Estimates, from a fitted model

ML-estimated elastic constant c11 [GPa]:
Pm3̄n Rb₄Ge₂₃: 98
Er₀.₃Ho₀.₇: 78
Ti₃Co: 179
NbScGa: 156
Pd₀.₉₇Cd₀.₀₃: 228
LaGe₁₂Ru₄: 218
ErPd2Mn2C: 202
LiScF₄: 131